## Be3MgS4 (No. 121)
ML-r2SCAN results
formation energy per atom: -1.3 eV atom⁻¹

## InBe2Cs2Br7Cl2 (No. 146)
ML-HSE06 results
estimated electronic band gap: 4.0 eV

## TaNa2KSe4 (No. 40)
ML-r2SCAN+rVV10 results
effective mass of electrons: 1.6 m₀

## TiTaRu2 (P4/mmm), (104) surface
ML-PBEsol results
surface energy per unit area: 2.5 J/m²